Formula & Symmetry & Case & Method & Remark & Result \\
\hline
hexagonal In3MnAlSe7 & P6_3 & - & ML-r²SCAN+rVV10 & without LO-TO splitting & highest optical phonon frequency at Γ 372 cm^-1 \\
melt-quenched amorphous Ti$_{0.64}$Al$_{0.36}$O$_{1.15}$N$_{0.45}$ & - & - & an ML model of a learned potential & - & volumetric mass density 4.07 g/cc \\
LaCo$_4$Nb$_6$ & I$\bar{4}$2m, No. 121 & neutral vacant La site (VLa), at the La-rich extreme & ML-DFT-r2SCAN & - & E$_f$ 3.23 eV \\
amorphous Al43Zr25Ta20Zn12 oxide & - & - & ML-r²SCAN+rVV10 & a learned potential made the glass & E-modulus 128 GPa \\
SrIn (1 1 4) & P4/mmm, No. 123 & - & ML-r²SCAN+rVV10 & - & specific surface energy 0.79 J/m² \\
orthorhombic W$_2$C(101) on top of hexagonal Nd(0001) & - & - & ML-r²SCAN+rVV10 & this method failed a lab check & work of separation 3.66 J/m² \\
amorphous As20Te51Se29 & - & - & ML-r²SCAN+rVV10 & a learned potential made the glass & volumetric mass density 5.19 g/cc \\
Cr6AlSi & Pm-3 & - & ML-DFT-r2SCAN & - & B$_0$ 106 GPa \\
Fr6BaF8 & Fm-3m & - & ML-DFT-HSE06 & - & predicted energy gap 6.18 eV \\
melt-quenched amorphous SiO$_2$–Al$_2$O$_3$–B$_2$O$_3$–MgO (77.9 mol% SiO$_2$, 12.2 mol% Al$_2$O$_3$, 4.1 mol% B$_2$O$_3$, 5.8 mol% MgO) & - & - & ML-r²SCAN with HSE06's shift & a learned potential made the glass; this method failed a lab check & predicted Tauc gap 6.88 eV \\
Ti3AlC2 on 3C-SiC(001) & - & - & ML-r²SCAN with HSE06 band edges & this method failed a lab check & n-type Schottky barrier 0.22 eV \\
Cd$_2$ZrON$_2$ & P$\bar{3}$m1, No. 164 & - & ML-HSE06+D3 & - & predicted energy gap 1.60 eV \\